Machine-learning estimates, not calculations

Q: What does estimated HSE06 give for Be at an In site paired with a Co_i interstitial in zinc-blende InP (F-43m)?
A: The pair binding energy (Be_In(-1) + Co_i(+2) → Be_In–Co_i(+1)) is 1 eV.

Q: What does surrogate HSE06 give for substitutional sulfur on the oxygen sublattice paired with a hydrogen atom at an interstitial site in cubic Sc2O3 (Ia-3)?
A: The binding energy in the neutral charge state is 0.5 eV.

Task: estimate the estimated HSE06 result for a vacancy on the O sublattice and Na at a site normally held by Hf on neighbouring sites in monoclinic HfO2 (P21/c).
Answer: binding energy (positive if they attract) (Na_Hf(-3) + v_O(+1) → Na_Hf–v_O(-2)) 1.46 eV

Task: estimate the ML-estimated HSE06 result for Ba on Zr's site next to interstitial Co in m-ZrO2.
Answer: binding energy (positive if they attract) (Ba_Zr(-2) + Co_i(0) → Ba_Zr–Co_i(-2)) 0.39 eV

Task: estimate the estimated HSE06 result for the Au_Si-Zn_Si pair in diamond cubic Si (Fd-3m) (remark: shallow levels aren't counted).
Answer: 0/-1 transition level relative to the CBM (downward) 0.76 eV

Q: What does ML-estimated HSE06 give for the Ca_Ge–V_Ge complex in the -6 charge state in rutile GeO2?
A: The migration energy is 2.47 eV.

Task: estimate the ML-predicted HSE06 result for the Mn_i defect in the first coordination shell of one O atom in place of a host Ge atom in zinc-blende SiGe (an ordered alloy).
Answer: binding energy with the Fermi level at mid-gap 1.74 eV

Q: What does ML-predicted HSE06 give for the Ni_i defect in the first coordination shell of Mg at a site normally held by Ga in β-Ga2O3?
A: The Fermi-level-dependent binding energy at the host's own trapped hole's level is 0.49 eV.

Task: estimate the surrogate HSE06 result for a nearest-neighbor pair of B at a Ga site and Al replacing a Ga atom in zinc-blende GaAs (F-43m).
Answer: neutral complex dissociation energy -0.02 eV

Q: What does ML-HSE06 give for a complex of B on the Hf site and C replacing an O atom in Hf0.5Zr0.5O2 in hafnia's polar orthorhombic form, with Hf and Zr in alternate (001) planes?
A: The complex binding energy, B_Hf(-1) + C_O(-2) → B_Hf–C_O(-3) is 0.6 eV.

Task: estimate the ML-predicted HSE06 result for vacancy-mediated Ta_Ge (V_Ge partner) with charge -1 in germanium.
Answer: migration energy 1.87 eV

Q: What does estimated HSE06 give for a complex of Ga at an O site and Ge replacing an Al atom in rhombohedral perovskite LaAlO3?
A: The binding energy (positive if they attract) (Fermi level at mid-gap) is 0.28 eV.

Q: What does surrogate HSE06 give for C on O's site next to Cu on Zn's site in wurtzite ZnO (remark: shallow levels aren't counted)?
A: The ε(+2/+1) measured down from the conduction band edge is 1.61 eV.

Q: What does ML-HSE06 give for a complex of Ba on the Ga site and a Li interstitial in wurtzite GaN?
A: The defect-pair binding energy for Ba_Ga(0) + Li_i(+1) → Ba_Ga–Li_i(+1) is 0.47 eV.

Task: estimate the ML-estimated HSE06 result for P on Si's site next to interstitial Cr in 4H-SiC.
Answer: energy released by the reaction P_Si(+1) + Cr_i(-1) → P_Si–Cr_i(0) 0.9 eV

Task: estimate the surrogate r2SCAN result for S on Ta moving with a neighbouring V_Ta in rock-salt TaC.
Answer: migration enthalpy 4.45 eV

Q: What does ML-HSE06 give for Si on Ca's site next to a vacancy of Ca in fluorite CaF2?
A: The fixed-charge binding energy for Si_Ca(-2) + v_Ca(-2) → Si_Ca–v_Ca(-4) is -0.91 eV.

Task: estimate the ML-predicted HSE06 result for Hf on Al's site next to Te on As's site in zinc-blende AlAs (F-43m) (remark: shallow levels aren't counted).
Answer: transition level below conduction band (+1/0) 0.16 eV

Q: What does surrogate r2SCAN give for interstitial As atoms in the +1 charge state in cuprite Cu2O?
A: The long-range migration barrier is 0.59 eV.

Task: estimate the surrogate HSE06 result for the W_Al-V_O pair in θ-Al2O3 (C2/m).
Answer: charge-conserving binding energy for W_Al(0) + v_O(0) → W_Al–v_O(0) 1.39 eV

Task: estimate the ML-predicted HSE06 result for one Li atom in an interstitial position paired with Ga on the Y sublattice at nearest-neighbour distance in cubic Y2O3 (Ia-3) (remark: shallow levels aren't counted).
Answer: ε(+2/+1) referenced to the valence band edge 0.47 eV

Task: estimate the ML-estimated HSE06 result for an extra H atom between lattice sites paired with the Ta_In substitutional defect at nearest-neighbour distance in bixbyite In2O3.
Answer: binding energy at E_F = the conduction band's bottom -0.59 eV

Task: estimate the ML-HSE06 result for a complex of the Mo_W substitutional defect and an interstitial Mn atom at nearest-neighbour separation in bulk 2H-WS2.
Answer: binding energy (positive if they attract) (Mo_W(0) + Mn_i(+2) → Mo_W–Mn_i(+2)) -0.01 eV

Q: What does ML-HSE06 give for Al on Sn's site next to interstitial Cr in rutile SnO2 (P42/mnm)?
A: The binding energy when E_F lies at the conduction band's bottom is 0.91 eV.

Q: What does ML-HSE06 give for the nearest-neighbour configuration of one K atom in an interstitial position and Sn on the Si sublattice in β-Si3N4?
A: The binding energy of the -3 complex is 0.23 eV.

Q: What does ML-HSE06 give for substitutional P on the N site next to a vacancy on the N sublattice in wurtzite AlN (remark: shallow levels aren't counted)?
A: The +2/+1 ionization level above the VBM is 0.99 eV.

Task: estimate the ML-r2SCAN result for W_Si bound to a nearest-neighbour Si vacancy in TiSi2 (C54).
Answer: migration barrier 1.71 eV

Q: What does estimated HSE06 give for substitutional As on the Zn site adjacent to the Cl-on-S substitution in zinc-blende ZnS (F-43m)?
A: The binding energy when E_F lies at the valence band's top is -0.23 eV.

Q: What does ML-predicted HSE06 give for a complex of O on the C site and interstitial C in diamond (remark: shallow levels aren't counted)?
A: The thermodynamic charge transition level (-1/-2) from the valence band is 5.13 eV.

Q: What does ML-predicted HSE give for a complex of a substitutional hafnium impurity at the lanthanum site and a vanadium interstitial in hexagonal La₂O₃ (P-3m1)?
A: The E_bind for Hf_La⁺ + vanadiumᵢ⁰ → (Hf_La–vanadiumᵢ)⁺ (> 0 is attractive) is 0.55 eV.

Task: estimate the ML-HSE06 result for the first-neighbour pair formed by the Be_Mo substitutional defect and the Na-on-Mo substitution in 2H-MoS2 (P63/mmc).
Answer: binding energy (positive if they attract) (Be_Mo(0) + Na_Mo(-1) + h⁺ → Be_Mo–Na_Mo(0)) 1.9 eV

Task: estimate the surrogate HSE06 result for the Nb_Si-P_Si complex in quartz (SiO2) (P3221) (remark: shallow levels aren't counted).
Answer: transition level for -1/-2 relative to the VBM 7.06 eV